| Compound | Symmetry | Functional | E_coh with spin-orbit coupling [eV per atom] |
|---|---|---|---|
| Ba2Ca4Bi3F2 | C2/m, #12 | ML-r2SCAN+rVV10 | 3.81 |
| SrPtB | Pbcm, #57 | ML-r²SCAN | 5.14 |